- monoclinic Na<sub>2</sub>O<sub>5</sub> (space group C2/m): ML-r2SCAN and r2SCAN+rVV10 ε<sub>inf</sub> 3.01
- trigonal CdCu<sub>2</sub>GeS<sub>4</sub> (space group P3<sub>1</sub>21): ML-r2SCAN and r2SCAN+rVV10 ε<sub>inf</sub> 7.89
- trigonal BaF<sub>12</sub>In<sub>2</sub> (space group P3m1): ML-HSE ε<sub>inf</sub> 2.26
- rhombohedral LiS<sub>2</sub>Sc (space group R-3m): ML-HSE ε<sub>inf</sub> 5.74
- tetragonal MgSb<sub>2</sub>Te<sub>4</sub> (space group I-4): ML-r2SCAN and r2SCAN+rVV10 ε<sub>inf</sub> 15.8
- Rb2CaTaS3N (space group Pc): ML-r²SCAN r2SCAN-calculated ε<sub>inf</sub> 3.78
- triclinic BiPSSe<sub>3</sub> (space group P1): ML-r2SCAN and r2SCAN+rVV10 ε<sub>inf</sub> 8.9
- BaTi3FeP2O13 (space group P21/c): ML-HSE ε<sub>inf</sub> 3.75